Formula & Functional & n-type SBH [eV] \\
\hline
NaCl(110) with a Zn(0001) overlayer & ML-r²SCAN+rVV10 with HSE06 band edges & 2.83 \\
Li$_2$O(111) with a Re(0001) overlayer & ML-r²SCAN+rVV10 with HSE06 band edges & 5.10 \\
Ta$_2$O$_5$(100) with a Ru(0001) overlayer & ML-r²SCAN+rVV10 with HSE06 band edges & 1.21 \\
Nb$_2$O$_5$(111) with a Na(110) overlayer & ML-r²SCAN+rVV10 with HSE06 band edges & 0.21 \\
β-gallia-type Ga$_2$O$_3$(100) with a Zn(0001) overlayer & ML-r²SCAN+rVV10 with HSE06 band edges & 0.41 \\
ThO$_2$(110) with an Al$_3$Sc(111) overlayer & ML-r²SCAN+rVV10 with HSE06 band edges & 2.32 \\
Bi$_2$O$_3$(010) with a Mo(110) overlayer & ML-r²SCAN+rVV10 with HSE06 band edges & 0.97 \\
ZnWO$_4$(010) with a Ni(001) overlayer & ML-r²SCAN+rVV10 with HSE06 band edges & 0.59 \\
CaF$_2$(110) with a Ni(111) overlayer & ML-r²SCAN+rVV10 with HSE06 band edges & 4.37 \\
Ir(111) on SiC(11−20) (4H structure) & ML-r²SCAN+rVV10 with HSE06 band edges & 1.79 \\
YTaO$_4$(010) with a Ba(110) overlayer & ML-r²SCAN+rVV10 with HSE06 band edges & 0.60 \\
Mg-terminated KMgF$_3$(001) with an Ag(001) overlayer & ML-r²SCAN+rVV10 with HSE06 band edges & 4.44 \\
Mo(110) on ZnF2(100) (rutile structure) & ML-r²SCAN+rVV10 with HSE06 band edges & 1.54 \\
Zr-terminated CaZrO$_3$(010) with a Rh(111) overlayer & ML-r²SCAN+rVV10 with HSE06 band edges & 2.71 \\
SrSnO$_3$(001) with a TiN(001) overlayer & ML-r²SCAN+rVV10 with HSE06 band edges & -0.15 \\
KMgF$_3$(110) with an Au(001) overlayer & ML-r²SCAN+rVV10 with HSE06 band edges & 4.15 \\
Bi(0001) on MgWO4(010) (wolframite structure) & ML-r²SCAN+rVV10 with HSE06 band edges & 1.09 \\
BaO-terminated BaSnO$_3$(001) with a Cu(111) overlayer & ML-r²SCAN+rVV10 with HSE06 band edges & -0.07 \\
zinc blende-type BN(110) with a Sb(0001) overlayer & ML-r²SCAN+rVV10 with HSE06 band edges & 2.41 \\
ScPO$_4$(100) with an Au(001) overlayer & ML-r²SCAN+rVV10 with HSE06 band edges & 2.48 \\
Li$_2$O(110) with a Cu(001) overlayer & ML-r²SCAN+rVV10 with HSE06 band edges & 3.50 \\
CaZrO$_3$(001) with a Pd(111) overlayer & ML-r²SCAN+rVV10 with HSE06 band edges & 2.52 \\
quartz-type SiO$_2$(0001) with an Ag(001) overlayer & ML-r²SCAN+rVV10 with HSE06 band edges & 1.93 \\
MgTiO$_3$(10$\bar{1}$4) with a Mo(110) overlayer & ML-r²SCAN+rVV10 with HSE06 band edges & 0.91 \\
YVO$_4$(100) with a Cd(0001) overlayer & ML-r²SCAN+rVV10 with HSE06 band edges & 0.25 \\
MgO(110) with a Cu(111) overlayer & ML-r²SCAN+rVV10 with HSE06 band edges & 3.15 \\
KBr(110) with a Zn(0001) overlayer & ML-r²SCAN+rVV10 with HSE06 band edges & 2.50 \\
Ag(111) on LaPO4(001) (monazite structure) & ML-r²SCAN+rVV10 with HSE06 band edges & 3.23 \\
LiTaO$_3$(11$\bar{2}$0) with a Pt$_3$Sn(111) overlayer & ML-r²SCAN+rVV10 with HSE06 band edges & 1.82 \\
La(001) on Hf-ended SrHfO3(101) (orthorhombic perovskite structure) & ML-r²SCAN+rVV10 with HSE06 band edges & 1.00 \\
Cu3Au(111) on LiAlO2(100) (γ-LiAlO2 structure) & ML-r²SCAN+rVV10 with HSE06 band edges & 2.71 \\
BaF$_2$(110) with a TiN(001) overlayer & ML-r²SCAN+rVV10 with HSE06 band edges & 1.92 \\